Machine-learning estimates, not calculations

Pm-3m Ti3InN(110) on R-3m Sr2NBr(10-14); ML-estimated r²SCAN+rVV10 (remark: this method failed a lab check: work of separation); work of separation (WoS): 1.93 J m-2
TmIn3(110) on TlBiTe2(10-14); ML-estimated r²SCAN+rVV10 (remark: this method failed a lab check: work of separation); work of separation (WoS): 1.23 J m-2
Cmc21 WP2(010) on Fm-3m SrO(100); ML-estimated r²SCAN+rVV10 (remark: this method failed a lab check: work of separation); work of separation (WoS): 0.61 J m-2
Mg(0001)/In2O3(0001) (corundum type); ML-estimated r²SCAN+rVV10 (remark: this method failed a lab check: a work of adhesion's change between two substrates); interfacial cleavage energy: 2.1 J m-2
Sr4P2O(001) on BaTe(100); ML-estimated r²SCAN+rVV10; work of separation (WoS): 0.99 J m-2
Mo(100) on RuSb2(101); ML-estimated r²SCAN+rVV10 (remark: this method failed a lab check: work of separation); work of separation (WoS): 3.33 J m-2
Pm-3n Mo3Si(100) on Fd-3m Gd2Ti2O7(110); ML-estimated r²SCAN+rVV10 (remark: this method failed a lab check: work of separation); work of separation (WoS): 1.52 J m-2
hexagonal La(0001) on LaCu2(0001); ML-estimated r²SCAN+rVV10; work of separation (WoS): 2.61 J m-2
P21212 Pd7Se4(110) on R-3m CsICl2(01-12); ML-estimated r²SCAN+rVV10 (remark: this method failed a lab check: work of separation); work of separation (WoS): 0.83 J m-2
I4/mcm W5Si3(110) on P-6m2 MoP(10-10); ML-estimated r²SCAN+rVV10; work of separation (WoS): 3.38 J m-2
P4/mmm TiAlN2(001) [rock salt (100)] on P42/mnm CoGa3(001); ML-estimated r²SCAN+rVV10; work of separation (WoS): 2.49 J m-2
TiB(101) on Ti2AlC(0001); ML-estimated r²SCAN+rVV10; work of separation (WoS): 4.44 J m-2
PdCu3(111) on ZrSi2(010); ML-estimated r²SCAN+rVV10; work of separation (WoS): 3.65 J m-2
Na(111) on RbDyO2(0001); ML-estimated r²SCAN+rVV10 (remark: this method failed a lab check: work of separation); work of separation (WoS): 0.5 J m-2
Ni3Sn4(100) on BaZrN2(001); ML-estimated r²SCAN+rVV10 (remark: this method failed a lab check: work of separation); work of separation (WoS): 1.96 J m-2
Pm-3m NbRh3(100) on Pnma GeSe(100); ML-estimated r²SCAN+rVV10 (remark: this method failed a lab check: work of separation); work of separation (WoS): 2.37 J m-2
NiTe2(0001) on hexagonal BN(0001); ML-estimated r²SCAN+rVV10 (remark: this method failed a lab check: work of separation); work of separation (WoS): 0.31 J m-2
Rb2O(110) on SnSe2(0001); ML-estimated r²SCAN+rVV10; work of separation (WoS): 0.59 J m-2
V(100) on CuNbO3(021); ML-estimated r²SCAN+rVV10 (remark: this method failed a lab check: work of separation); work of separation (WoS): 3.01 J m-2
Fm-3m NbN(100) on P63/mmc Zr2N2S(0001); ML-estimated r²SCAN+rVV10 (remark: this method failed a lab check: work of separation); work of separation (WoS): 2.07 J m-2
CaTi2O4(001) on Ra(110); ML-estimated r²SCAN+rVV10; work of separation (WoS): 0.78 J m-2
Immm V3B4(110) on Pm-3m ZrRu(100); ML-estimated r²SCAN+rVV10; work of separation (WoS): 4.51 J m-2
P63/mmc AuSn(10-11) on Im-3m Mo(111); ML-estimated r²SCAN+rVV10; work of separation (WoS): 3.15 J m-2
Bi2GeTe4(0001) on ZnTe(111)B; ML-estimated r²SCAN+rVV10; work of separation (WoS): 0.32 J m-2